Surrogate-model predictions for materials that may not exist (not simulated directly)

ML-r2SCAN run on hexagonal MoNGaC in P-6m2 finished: lowest unscreened intraband plasma energy over electric-field directions = 1.36 eV